ML-r2SCAN+rVV10 predicts that amorphous Sb37Ge28Te35 (remark: a learned potential made the glass) has an average coordination number of 3.0.